Estimates from a network trained on simulations for possibly hypothetical materials:

crystal, functional, result
InAlAs (In content 56.25%)/SiGe (Ge content 65.625%) interface on Ge(001), ML-HSE06 + spin-orbit coupling, predicted band gap Eg of Si0.34375Ge0.65625 0.80 eV
In0.3125Al0.3125Ga0.375As/MgSe on AlAs0.625Sb0.375(001), ML-HSE06 + spin-orbit coupling, predicted band gap Eg of MgSe 3.50 eV
AlGaSb (Al content 56.25%)/HgCdSe (Hg content 31.25%) interface on In0.375Al0.625Sb(001), ML-HSE06 + spin-orbit coupling, predicted band gap Eg of Hg0.3125Cd0.6875Se 0.529 eV
Si0.4375Ge0.4375Sn0.125/Si0.9375Sn0.0625 on Ge(110), ML-HSE06 + spin-orbit coupling, predicted band gap Eg of Si0.9375Sn0.0625 0.81 eV
Hg0.5Cd0.3125Mg0.1875Se/Zn0.375Cd0.625Se0.625Te0.375 interface on GaSb(110), ML-HSE06 + spin-orbit coupling, predicted band gap Eg of Zn0.375Cd0.625Se0.625Te0.375 1.31 eV
InGaAs (In content 25%)/InAlAs (In content 18.75%) interface on In0.125Al0.875As(001), ML-HSE06 + spin-orbit coupling, predicted band gap Eg of In0.1875Al0.8125As 1.96 eV
In0.4375Al0.375Ga0.1875As/AlAs0.125Sb0.875 on GaSb(001), ML-HSE06 + spin-orbit coupling, predicted band gap Eg of AlAs0.125Sb0.875 1.49 eV
Zn0.125Cd0.1875Mg0.6875S/MgSSe (Se content 37.5%) interface on ZnSe(001), ML-HSE06 + spin-orbit coupling, predicted band gap Eg of MgS0.625Se0.375 3.81 eV